Predictions of a model fitted to DFT for known or invented materials.

SnAsTe glass (atomic ratio Sn:As:Te = 32:20:48) by ML-r2SCAN meta-GGA (remark: a learned potential made the glass) -> static relative permittivity ε_r 38
Y6Ru7Al16 (space group Fm-3m) by ML-r2SCAN meta-GGA -> orientation-averaged linear expansion coefficient α(300 K) 9 10⁻⁶/K
Li2Ni3Nb4O14 (space group #14) by ML-r2SCAN+U -> bulk modulus B_0 143 GPa
Mg(0001) on CdF2(111) (fluorite structure) by ML-r2SCAN+rVV10 (remark: this method failed a lab check) -> work of separation W_sep 1.3 J/m2